Estimates, from a fitted model

Columns: ML-estimated melting temperature T_m [K]; ML-estimated ΔH_f [eV per atom]; ML-estimated thermal conductivity κ [W/(m K)]; ML-estimated highest phonon frequency [cm⁻¹]; ML-estimated θ_D [K]
NbTi₂: 1776 -0.03 13.8 276 233
TlAg2I5: 555 -0.37 0.252 146 93.7
Cs₂SeBr₆: 899 -1.1 0.498 220 125
HfPd₂: 1975 -0.8 19.8 176 234
N₅Sn₃: 1497 0.17 39.6 852 518
K₂PrBr₅: 866 -2.2 0.58 177 157
triclinic Li₂Mo₂O₇ (P1̄): 908 -2.1 2.24 973 358
HfBi: 1672 -0.44 9.5 168 199
Ho₂₆V₈Zn₉: 1152 -0.15 1.36 207 207
Co₂Cu: 1453 0.06 99 281 413
Sm26Os8In9 (P4/mbm): 1257 -0.43 0.96 183 197
Y9BeSb17: 1531 -0.9 9.1 266 243
BrCu5 (P6/mmm): 1109 -0.15 52 240 262
Cd2YVO6: 1504 -2.4 2.46 805 377
Br₂Xe: 351 -0.10 1.06 264 102
Cs₂SnAs₂S₆: 793 -0.72 0.77 393 175
AgAlB₂O₆Sr: 1353 -2.7 1.82 1400 385
NCaV: 1940 -1.0 8.5 636 476
LuIn2: 1370 -0.49 22.0 164 195
PtSc₃: 1702 -0.78 2.81 260 227
CsAg₂Cl₃: 600 -1.2 0.194 225 121
TlPb₂I₅: 656 -0.62 0.336 107 101
cubic Cd₀.₇₆Sr₀.₂₄F₂ (Fm3̄m): 1330 -2.9 1.65 372 322
Fe₃Ir: 1775 -0.07 31.3 275 354